Rough figures, taken from calculations and perturbed at random

According to approximate HSE06, Ca on Al's site next to a vacancy of Al in α-Al2O3 (space group R-3c) (remark: Ca_Al–v_Al(-4) may not be converged; Ca_Al–v_Al can rearrange into a lower defect; v_Al can rearrange into a lower defect) has a binding energy (positive if they attract) (Fermi level at the conduction band's bottom) of -0.38 eV. At the approximate HSE06 level, a pair made of a substitutional O impurity at the N site and a substitutional Ti impurity at the Al site in AlN shows a binding energy (positive if they attract) (O_N(+1) + Ti_Al(+1) → O_N–Ti_Al(+2)) of -0.1 eV. At the approximate HSE06 level, a pair made of a substitutional Al impurity at the Ga site and a Ga interstitial in GaN (remark: Al_Ga–Ga_i(+3) has rearranged away from the named sites) shows a binding energy (positive if they attract) (Al_Ga(0) + Ga_i(+3) → Al_Ga–Ga_i(+3)) of 0.25 eV. At the approximate HSE06 level, Mg on Zn's site next to interstitial F in InGaZnO4 (space group P2/m) (an ordered alloy) (remark: Mg_Zn–F_i can rearrange into a lower defect; F_i can rearrange into a lower defect) shows a binding energy (positive if they attract) (between neutral defects) of 0.7 eV. At the approximate HSE06 level, a pair made of a substitutional Ti impurity at the In site and an O vacancy defect in c-In$_2$O$_3$ shows a binding energy (positive if they attract) (Ti_In(+1) + v_O(+2) → Ti_In–v_O(+3)) of -0.47 eV. According to approximate HSE06, Mg on Ga's site next to interstitial H in zinc-blende GaAs (space group F-43m) has a binding energy (positive if they attract) (between neutral defects) of 2.25 eV. According to approximate HSE06, a pair made of a substitutional S impurity at the P site and an In vacancy defect in InP (remark: S_P–v_In can rearrange into a lower defect; v_In can rearrange into a lower defect) has a binding energy (positive if they attract) (S_P(+1) + v_In(-3) → S_P–v_In(-2)) of 1.17 eV. At the approximate HSE06 level, a pair made of a substitutional As impurity at the Si site and a substitutional B impurity at the Si site in low quartz (SiO$_2$) shows a binding energy (positive if they attract) (As_Si(+1) + B_Si(0) → As_Si–B_Si(+1)) of 0.02 eV. According to approximate HSE06, a pair made of a substitutional F impurity at the O site and the H interstitial in hafnon (HfSiO$_4$) (remark: the host may rearrange around F_O–H_i(-2); the host may rearrange around F_O(-1)) has a binding energy (positive if they attract) (F_O(-1) + H_i(-1) → F_O–H_i(-2)) of -0.42 eV. According to approximate HSE06, a selenium divacancy in ZnSe has a binding energy (positive if they attract) (Fermi level at the conduction band's bottom) of 0.41 eV. According to approximate HSE06, a pair made of a substitutional C impurity at the O site and a substitutional N impurity at the O site in baddeleyite-type HfO$_2$ (remark: C_O–N_O(+7) may not be converged; the host may rearrange around C_O(+6); C_O(+6) may not be converged; a level of C_O–N_O may be missing) has a binding energy (positive if they attract) (C_O(+6) + N_O(+1) → C_O–N_O(+7)) of 0.26 eV. According to approximate HSE06, Cl on S's site next to O on S's site in 2H-WS2 (space group P63/mmc) has a binding energy (positive if they attract) (Cl_S(0) + O_S(0) → Cl_S–O_S(0)) of -0.22 eV.